Estimates from a network trained on simulations for known or invented materials (not calculations).

## monolayer WSSe (Se side down) on Zr(10-10)
ML-r²SCAN+rVV10 results
work per unit area to rigidly separate the interface: 1.44 J/m^2

## CuZn(110)–single-layer GaSe interface
ML-r²SCAN+rVV10 results
work per unit area to rigidly separate the interface: 0.35 J/m^2

## monolayer SnO on Pd(100)
ML-r²SCAN+rVV10 results
work per unit area to rigidly separate the interface: 2.52 J/m^2

## RuAl(110)–single-layer PtSe2 interface
ML-r²SCAN+rVV10 results
work per unit area to rigidly separate the interface: 1.81 J/m^2

## TiN(100)–single-layer WSe2 interface
ML-r²SCAN+rVV10 results
work per unit area to rigidly separate the interface: 0.64 J/m^2

## Sb(01-12)–single-layer HfS2 interface
ML-r²SCAN+rVV10 results
work per unit area to rigidly separate the interface: 0.34 J/m^2

## CoSi2(111)–single-layer PtSe2 interface
ML-r²SCAN+rVV10 results
work per unit area to rigidly separate the interface: 0.71 J/m^2

## monolayer ZrSe3 on Sn(100)
ML-r²SCAN+rVV10 results
work per unit area to rigidly separate the interface: 0.69 J/m^2

## W(111)–single-layer WSi2N4 interface
ML-r²SCAN+rVV10 results
work per unit area to rigidly separate the interface: 0.48 J/m^2

## Ru(11-20)–single-layer WSe2 interface
ML-r²SCAN+rVV10 results
work per unit area to rigidly separate the interface: 1.42 J/m^2

## Al(110)–single-layer GaS interface
ML-r²SCAN+rVV10 results
work per unit area to rigidly separate the interface: 0.32 J/m^2

## Nb(110)–single-layer MoTe2 interface
ML-r²SCAN+rVV10 results
work per unit area to rigidly separate the interface: 1.54 J/m^2

## Ru(0001)–single-layer Sb2Te3 interface
ML-r²SCAN+rVV10 results
work per unit area to rigidly separate the interface: 1.99 J/m^2

## Co(0001)–single-layer phosphorene interface
ML-r²SCAN+rVV10 results
work per unit area to rigidly separate the interface: 3.27 J/m^2

## ZrC(100)–single-layer Bi2Se3 interface
ML-r²SCAN+rVV10 results
work per unit area to rigidly separate the interface: 0.57 J/m^2

## HfN(100)–single-layer PbI2 interface
ML-r²SCAN+rVV10 results
work per unit area to rigidly separate the interface: 1.74 J/m^2

## monolayer phosphorene on Os(0001)
ML-r²SCAN+rVV10 results
work per unit area to rigidly separate the interface: 3.72 J/m^2

## monolayer ZrSe2 on PdTe2
ML-r²SCAN+rVV10 results
work per unit area to rigidly separate the interface: 0.27 J/m^2

## Ag(111)–single-layer GeS interface
ML-r²SCAN+rVV10 results
work per unit area to rigidly separate the interface: 0.81 J/m^2

## VTe2–single-layer MoSi2N4 interface
ML-r²SCAN+rVV10 results
work per unit area to rigidly separate the interface: 0.29 J/m^2

## monolayer ZrNCl on TiN(110)
ML-r²SCAN+rVV10 results
work per unit area to rigidly separate the interface: 1.18 J/m^2

## Al(110)–single-layer BiOBr interface
ML-r²SCAN+rVV10 results
work per unit area to rigidly separate the interface: 0.31 J/m^2

## NbSe2–single-layer MoS2 interface
ML-r²SCAN+rVV10 results
work per unit area to rigidly separate the interface: 0.30 J/m^2

## monolayer PtS2 on TaS2
ML-r²SCAN+rVV10 results
work per unit area to rigidly separate the interface: 0.29 J/m^2